Surrogate-model predictions

[ML-r2SCAN meta-GGA] rhombohedral Y₃Ir₇W₂ (R3̄m, no. 166): sunlight absorbed by an opaque piece = 37.2 %
[ML-r2SCAN meta-GGA] tetragonal Sr₂IrPt₃Co₄ (P4̄m2, no. 115): sunlight absorbed by an opaque piece = 40.4 %
[ML-r2SCAN meta-GGA] tetragonal CaLa₂Zn (P4mm, no. 99): sunlight absorbed by an opaque piece = 32.9 %
[ML-r2SCAN meta-GGA] trigonal Ta₄CAs₂Ge (P3̄m1, no. 164): sunlight absorbed by an opaque piece = 43.8 %